Neural-network predictions for materials that may not exist:

1. glassy 66Y2O3–19Nb2O5–15B2O3 (mol%): ML-DFT (r2SCAN) (remark: a learned potential made the glass) static dielectric constant 18.4
2. amorphous Zn88In9Ga3 oxide: ML-DFT (r2SCAN) (remark: a learned potential made the glass) static dielectric constant 12.5
3. amorphous Al53Nb20La17Hf10 oxide: ML-DFT (r2SCAN) (remark: a learned potential made the glass) static dielectric constant 15.5
4. glassy In38As35Se27: ML-DFT (r2SCAN) (remark: a learned potential made the glass) static dielectric constant 21.1
5. glassy 86.4SnO2–13.6Nb2O5 (mol%): ML-DFT (r2SCAN) (remark: a learned potential made the glass) static dielectric constant 16.0
6. glassy 59.9SiO2–10.8B2O3–20.4TiO2–9La2O3 (mol%): ML-DFT (r2SCAN) (remark: a learned potential made the glass) static dielectric constant 8.3
7. amorphous Y65Ti35 oxide: ML-DFT (r2SCAN) (remark: a learned potential made the glass) static dielectric constant 21.2
8. amorphous Hf63Al37 oxynitride with 13% N: ML-DFT (r2SCAN) (remark: a learned potential made the glass) static dielectric constant 16.6
9. glassy 40.1Al2O3–43.8SiO2–5.8Y2O3–10.2TeO2 (mol%): ML-DFT (r2SCAN) (remark: a learned potential made the glass) static dielectric constant 7.9
10. amorphous Ta53Si32Sr15 oxide: ML-DFT (r2SCAN) (remark: a learned potential made the glass) static dielectric constant 11.7
11. glassy As17Ga7S76: ML-DFT (r2SCAN) (remark: a learned potential made the glass) static dielectric constant 7.37
12. glassy 36.5La2O3–22.2Y2O3–22.2ZrO2–19HfO2 (mol%): ML-DFT (r2SCAN) (remark: a learned potential made the glass) static dielectric constant 23.2
13. amorphous As35Se62S3: ML-DFT (r2SCAN) (remark: a learned potential made the glass) static dielectric constant 10.9
14. glassy 37.9Ta2O5–33.1ZnO–29GeO2 (mol%): ML-DFT (r2SCAN) (remark: a learned potential made the glass) static dielectric constant 14.9
15. amorphous Si66Ti21Zr8Al5 oxide: ML-DFT (r2SCAN) (remark: a learned potential made the glass) static dielectric constant 6.32
16. glassy 55.5SiO2–39.8HfO2–4.7Al2O3 (mol%): ML-DFT (r2SCAN) (remark: a learned potential made the glass) static dielectric constant 7.9
17. glassy 49.4SiO2–35.6CaO–14.9Al2O3 (mol%): ML-DFT (r2SCAN) (remark: a learned potential made the glass) static dielectric constant 7.7
18. glassy Ga36La20Sb2Se42: ML-DFT (r2SCAN) (remark: a learned potential made the glass) static dielectric constant 19.7
19. amorphous Hf63Si31Ge6 oxide: ML-DFT (r2SCAN) (remark: a learned potential made the glass) static dielectric constant 11.9
20. glassy Si0.56Hf0.27Ca0.17O0.732N0.732: ML-DFT (r2SCAN) (remark: a learned potential made the glass) static dielectric constant 12.0
21. glassy Si84W6N6B4 (ρ = 2.429 g/cm³): ML-DFT (r2SCAN) (remark: a learned potential made the glass) static dielectric constant 18.7
22. glassy 50HfO2–41GeO2–9ZnO (mol%): ML-DFT (r2SCAN) (remark: a learned potential made the glass) static dielectric constant 13.4
23. amorphous Bi54Se23P23 oxynitride with 12% N: ML-DFT (r2SCAN) (remark: a learned potential made the glass) static dielectric constant 19.7
24. glassy 56SiO2–14.3B2O3–20.6MgO–9.1ZrO2 (mol%): ML-DFT (r2SCAN) (remark: a learned potential made the glass) static dielectric constant 5.66